Re2Ba6SN6 (R-3)
functional: ML-r²SCAN
plasma frequency ωp: 0.85 eV

ScSe4 (R-3m)
functional: ML-r2SCAN, from the Fermi surface
mean free-carrier plasma frequency ωpl: 4.26 eV

TaPdCu2Al2 (Amm2)
functional: ML-r²SCAN
plasma frequency ωp: 3.52 eV

MoUB4 (Pbam)
functional: ML-r2SCAN+rVV10
plasma frequency ωp: 1.81 eV

ZrScInP (P21/m)
functional: ML-r²SCAN
plasma energy ħω_p (r2SCAN): 3.14 eV

Ga4CrGe (Pnnm)
functional: ML-r²SCAN
plasma frequency ωp: 3.24 eV

Al3Ag5 (C2/m)
functional: ML-r²SCAN
plasma frequency ωp: 6.76 eV

W3Ni24Ga3Mg2 (C2)
functional: ML-r²SCAN
plasma frequency ωp: 1.99 eV

Mg4Sn5B2Rh3 (C222)
functional: ML-r²SCAN
plasma frequency ωp: 3.23 eV

CuPdCo (P4/nmm)
functional: ML-r²SCAN
plasma frequency ωp: 6.12 eV

Sn8PtLa4 (Pmm2)
functional: ML-r²SCAN
plasma frequency ωp: 3.25 eV

Hf2Al3Te3Au4 (Pbca)
functional: ML-r²SCAN
plasma frequency ωp: 2.43 eV

RhNiAs6 (Pmmn)
functional: ML-r²SCAN
plasma frequency ωp: 2.75 eV

YAg2CuF8 (P-1)
functional: ML-r²SCAN
plasma frequency ωp: 0.72 eV

Mn5GaS8 (F-43m)
functional: ML-r²SCAN
plasma frequency ωp: 1.74 eV

Rh6V5Ge (Immm)
functional: ML-r²SCAN
plasma frequency ωp: 2.35 eV

Nb5B3 (Pmc2_1)
functional: ML-r²SCAN
plasma frequency ωp: 3.35 eV

Ta5Cr4Al (P4/mmm)
functional: ML-r²SCAN
plasma frequency ωp: 3.64 eV

Ca2InSiAg3Ge3 (I-4m2)
functional: ML-r²SCAN
plasma frequency ωp: 3.77 eV

Al3SnMg2 (R-3m)
functional: ML-r²SCAN
plasma frequency ωp: 7.64 eV

ZrMg5Y2La2 (P2_1/m)
functional: ML-r²SCAN
plasma frequency ωp: 1.95 eV

Ta4AuC2P (P-6m2)
functional: ML-r²SCAN
plasma frequency ωp: 3.96 eV

Pt4YMg3 (Pmma)
functional: ML-r²SCAN
plasma frequency ωp: 5.29 eV

Pd7Cu7Y6 (R3m)
functional: ML-r²SCAN
plasma frequency ωp: 3.07 eV

InMoNi2 (P4/mmm)
functional: ML-r²SCAN
plasma frequency ωp: 5.29 eV

Ca2Ga5Ge2Pt9 (R3m)
functional: ML-r²SCAN
plasma frequency ωp: 3.59 eV

La2Au (I4/mmm)
functional: ML-r²SCAN
plasma frequency ωp: 4.17 eV

Ru4Ti3Hf (Im-3m)
functional: ML-r²SCAN
plasma frequency ωp: 4.45 eV

Ba5In2Ga5 (C2/m)
functional: ML-r²SCAN
plasma frequency ωp: 2.20 eV

InNi4Ir (P-31m)
functional: ML-r²SCAN
plasma frequency ωp: 4.04 eV

ZnSrBa3 (P2_1/m)
functional: ML-r²SCAN
plasma frequency ωp: 1.43 eV

V2GaSiNi16 (I4/mmm)
functional: ML-r²SCAN
plasma frequency ωp: 2.30 eV